Ca3Cl7Sn3 (P6_3/m, hexagonal) by ML-DFT-r2SCAN -> B0 20.2 GPa
interface of Al0.0625Ga0.9375As0.9375Sb0.0625 with Ge, (001) orientation, at the in-plane lattice constant of AlAs0.5625P0.4375 by ML-HSE06 with spin–orbit coupling (remark: this method failed a lab check) -> conduction band offset of Ge with respect to Al0.0625Ga0.9375As0.9375Sb0.0625 0.01 eV
ScVO4 (scandium vanadate) (I4_1/amd, tetragonal), vanadium-site Ge (Ge(V)) by ML-r2SCAN with HSE06 band edges (remark: further charges may be stable) -> E(0/-) - E_VBM 1.04 eV
Cr (chromium metal) (Im-3m, cubic), dilute-limit Ti incorporation by ML-DFT-r2SCAN -> solution energy relative to the elemental solute 0.39 eV
crystalline RuNb/amorphous HfO2 gate stack by ML-DFT-r2SCAN (remark: a learned potential made the glass; this method failed a lab check) -> effective gate work function φm,eff 4.06 eV
TiBeTl2 (221) surface (P4/mmm, tetragonal) by ML-DFT-r2SCAN -> workfunction 3.99 eV
MnPtZn2 (Pmmn, orthorhombic) by ML-DFT-r2SCAN -> Drude plasma frequency 5.14 eV
Nb2Se–Ge(001) interface by ML-r2SCAN with HSE06 band edges (remark: this method failed a lab check) -> n-type Schottky barrier 0.59 eV
interface of In0.375Ga0.625As with Al0.5Ga0.5As, (110) orientation, at the in-plane lattice constant of GaSb by ML-HSE06 with spin–orbit coupling (remark: this method failed a lab check) -> valence band offset of In0.375Ga0.625As with respect to Al0.5Ga0.5As 0.14 eV
H0.63C0.15O0.12Ta0.1 glass (mass density 2.309 g cm⁻³) by ML-r2SCAN+rVV10 (remark: a learned potential made the glass) -> formation energy -0.53 eV atom⁻¹
amorphous In35Sn34Si31 oxide by ML-r2SCAN+rVV10 (remark: a learned potential made the glass) -> Young's modulus E 97 GPa
F-43m AlSb(110) on P4/nmm BiOF(001) by ML-r2SCAN+rVV10 with HSE06 band edges -> valence band offset of AlSb with respect to BiOF 3.75 eV
CdSnP2 (I-42d), Cd migration by the vacancy mechanism, charge: 2, path: the easiest by ML-HSE06 on a learned potential's paths -> activation energy for migration 1.20 eV
amorphous SiO2/HfO2 gate stack with 3.6×10¹⁴ cations/cm² in its 50% Ac–50% Sn oxide dipole layer by ML-DFT-r2SCAN (remark: a learned potential made the glass; this method failed a lab check; the HfO2 is largely crystalline) -> gate threshold voltage shift -0.401 V
Mg (magnesium metal) (I4/mcm, tetragonal), (001) slab by ML-r2SCAN+D4 -> workfunction 3.69 eV
YAl3Cu3Ge4 (P6_3mc, hexagonal) by ML-DFT-r2SCAN -> enthalpy of formation -0.24 eV atom⁻¹
Co0.69B0.15Fe0.08Hf0.08 glass by ML-DFT-r2SCAN (remark: a learned potential made the glass) -> formation energy -0.03 eV atom⁻¹
CsHg2Cl4 (P-1, triclinic) by ML-r2SCAN+rVV10 -> electron effective mass m* 0.90 mₑ
Tm4O2Si3 (C2/m, monoclinic) by ML-DFT-HSE06 (remark: 4f levels left out) -> predicted band gap 0.00 eV
FeBeB (Pnma, orthorhombic) by ML-DFT-r2SCAN -> B0 206 GPa
La3Zn3SbTi2O14 (P321) by ML-DFT-r2SCAN -> electron effective mass m* 1.86 mₑ
Ca2CoSbO6 (R-3), (11-20) surface by ML-DFT-r2SCAN -> ionisation energy 6.20 eV
Ce3NiAlS7 (Aea2, orthorhombic), S vacancy (v(S)) diffusion, ion charge: -2, path: the easiest by ML-r2SCAN on a learned potential's paths -> activation energy for migration 0.81 eV
P4/mbm Nb3B2(100) on P-3m1 La2O3(0001) by ML-r2SCAN+rVV10 with HSE06 band edges (remark: this method failed a lab check) -> n-type Schottky barrier 1.41 eV
Si0.67P0.18Mg0.15O1.94 glass by ML-DFT-r2SCAN (remark: a learned potential made the glass) -> total dielectric constant (electronic + ionic) 4.50
BaSrC3 (P-1, triclinic), interstitial H atom (H(i)) by an ML model of the study of a defect (r2SCAN, against HSE06's band edges) (remark: further charges may be stable) -> defect formation energy (DFE) with EF at the center of the band gap, under defect-favoring growth conditions 0.30 eV
Ga0.36Se0.35Sb0.23S0.06 glass by ML-DFT-r2SCAN (remark: a learned potential made the glass) -> total dielectric constant (electronic + ionic) 18.8
PdW23C48 (C222, orthorhombic) by ML-DFT-r2SCAN -> predicted band gap 0.00 eV
monolayer SnO on Ti2CCl2 by ML-r2SCAN+rVV10 -> unrelaxed work of separation W_sep 0.19 J m⁻²
In2Te (001) surface (P4/nmm, tetragonal) by ML-r2SCAN+rVV10 -> E_surf 0.34 J m⁻²
Ag2YZnF8 (P2/m, monoclinic) by ML-DFT-r2SCAN -> B0 45.9 GPa
amorphous Sn48Se26Zn26 oxide by ML-DFT-r2SCAN (remark: a learned potential made the glass) -> total dielectric constant (electronic + ionic) 12.9